At the ML-r2SCAN level, the NbPt2/AlAs(001) metal-semiconductor junction shows an interface energy of 0.81 J/m².

According to ML-r2SCAN, the ErH2/InAlAs2(110) metal-semiconductor junction has an interface energy of 0.15 J/m².

At the ML-r2SCAN level, Hf2Pd on ZnO(000-1) shows an interface energy of -4.55 J/m².

At the ML-r2SCAN level, the MoIr/ZnSe(001) metal-semiconductor junction shows an interface energy of 1.71 J/m².